Estimates for ideal, clean interfaces

compound; theory; remark; interfacial work of separation [J/m^2]
P-4m2 InGaSb2(100) [zincblende (110)] covered by R-3c Al6Ge5(10-11); surrogate r²SCAN+rVV10; -; 1.12
Fm-3m GeTe(111) covered by R-3m BaTiF6(10-10); surrogate r²SCAN+rVV10; -; 0.29
C2/m Ni3Sn4(001) covered by I4/mcm CuAl2(110); surrogate r²SCAN+rVV10; -; 2
CuZn(110) deposited on Mo-terminated Mo3Si(001); surrogate r²SCAN+rVV10; this method has passed no lab check, and failed one on pairs that react; 3.09
Pmn21 Cu2CdSiS4(010) covered by P63/mmc Hf(10-10); surrogate r²SCAN+rVV10; this method failed a lab check: work of separation; 2.12
Pnma SrZnO2(001) covered by Pm-3m LaCd(110); surrogate r²SCAN+rVV10; this method failed a lab check: work of separation; 1.63
Fm-3m NaI(100) covered by Fm-3m Co(111); surrogate r²SCAN+rVV10; this method failed a lab check: work of separation; 0.63
Cmcm NbB(001) covered by Fm-3m ThSe(100); surrogate r²SCAN+rVV10; -; 3.04
Pd(001) deposited on WSi2(110); surrogate r²SCAN+rVV10; this method has passed no lab check, and failed one on pairs that react; 4.37
P213 PtAl(110) covered by Fm-3m Rh(100); surrogate r²SCAN+rVV10; -; 4.18
P21/m Bi2In4S9(100) covered by P4/mmm NbIr(110); surrogate r²SCAN+rVV10; this method failed a lab check: work of separation; 2.03
Fm-3m YH2(110) covered by Fm-3m TaN(100); surrogate r²SCAN+rVV10; -; 1.81
Li(110) deposited on brookite-type TiO2(001); surrogate r²SCAN+rVV10; this method failed a lab check: a work of adhesion's change between two substrates; 2.14
Fddd TiGe2(111) on Pnma SrCaSn(100); surrogate r²SCAN+rVV10; this method failed a lab check: work of separation; 1.19
P-3m1 Sb2Te(0001) covered by Im-3m K(111); surrogate r²SCAN+rVV10; -; 0.91
I4/mmm K2MgH4(001) covered by Pnnm Bi2O2S(110); surrogate r²SCAN+rVV10; -; 0.46
R-3m RbYS2(11-20) covered by Fd-3m Si(100); surrogate r²SCAN+rVV10; -; 0.94
P42/mnm SnO2(100) on I4mm Pb2ZrTiO6(100) [perovskite (110)]; surrogate r²SCAN+rVV10; -; 2.51
R-3m Sb(0001) on Fd-3m LiZn(111); surrogate r²SCAN+rVV10; -; 1.03
I4/mcm RbN3(100) covered by C2/m TaTe2(20-1); surrogate r²SCAN+rVV10; this method failed a lab check: work of separation; 0.27
Fm-3m CoSi2(111) on Fd-3m Si(111); surrogate r²SCAN+rVV10; this method failed a lab check: work of separation; 3.19
P-3m1 AgScSe2(10-12) covered by P42/mnm MnF2(101); surrogate r²SCAN+rVV10; -; 0.76
I4/mmm SrGa4(101) on I41/amd MoB(001); surrogate r²SCAN+rVV10; -; 2.7
I-42d CuInS2(101) covered by Pm-3m CsAu(110); surrogate r²SCAN+rVV10; -; 0.87
P-31c Ti6O(0001) covered by Pm-3m TiTc(111); surrogate r²SCAN+rVV10; -; 5.12
F-43m AlSb(110) covered by Pnma HfSi(110); surrogate r²SCAN+rVV10; this method failed a lab check: work of separation; 1.43
Pm-3m YbHg(111) covered by P63/mmc Hf3Al3C5(0001); surrogate r²SCAN+rVV10; -; 2.26
Pm-3m LaPb3(111) on Fm-3m Cu(111); surrogate r²SCAN+rVV10; -; 2.03
Fm-3m LaSb(100) covered by Fm-3m TiC(100); surrogate r²SCAN+rVV10; -; 1.15
P6/mmm YGa2(0001) covered by Fm-3m Cu(110); surrogate r²SCAN+rVV10; -; 3.06
I41/a SrAu2O4(110) covered by Pnma TlAgTe(001); surrogate r²SCAN+rVV10; -; 1.48
P-3m1 PtS2(0001) covered by I4/mmm Pt2Si(101); surrogate r²SCAN+rVV10; this method failed a lab check: work of separation; 0.92